Estimated by a model fitted to DFT

Crystal; Theory; Remark; Work of separation [J/m²]
Ni3N(10-11)/NbAs(101) interface; ML-estimated r2SCAN+rVV10; -; 3.54
Cmcm CaPtO3(001) on F-43m BeSe(110); ML-estimated r2SCAN+rVV10; -; 0.98
Pm-3m YZn(100) on P-3m1 SrMg2N2(10-11); ML-estimated r2SCAN+rVV10; this method failed a lab check: work of separation; 1.52
Ti2GaN(10-10)/BaF2(110) interface; ML-estimated r2SCAN+rVV10; this method failed a lab check: work of separation; 0.8
Sn(100)/SmRh(111) interface; ML-estimated r2SCAN+rVV10; -; 2.51
RuS2(100)/GeS(100) interface; ML-estimated r2SCAN+rVV10; -; 0.53
LuMg(110)/B6P(10-11) interface; ML-estimated r2SCAN+rVV10; this method failed a lab check: work of separation; 4.2
R-3m PtCoO2(0001) on Fm-3m Rh(110); ML-estimated r2SCAN+rVV10; -; 5.31
Mo2GaC(10-10)/Mo(100) interface; ML-estimated r2SCAN+rVV10; -; 3.78
HfGe2(001)/tetragonal MoO2(101) interface; ML-estimated r2SCAN+rVV10; -; 2.08
Sr-terminated SrHfO3(101)–Ba(110) interface; ML-estimated r2SCAN+rVV10; this method failed a lab check: a work of adhesion's change between two substrates; 0.87
YGe3(010)/CoB(210) interface; ML-estimated r2SCAN+rVV10; -; 3.35
ScSb(100)/TmIn3(100) interface; ML-estimated r2SCAN+rVV10; -; 1.26
P6/mmm YbSi2(10-11) on P63/mmc MoTe2(0001); ML-estimated r2SCAN+rVV10; this method failed a lab check: work of separation; 0.51
Os(10-11)/ZrIr3(110) interface; ML-estimated r2SCAN+rVV10; -; 5.64
P63/mmc Dy(0001) on P63/mmc Re(0001); ML-estimated r2SCAN+rVV10; -; 3.95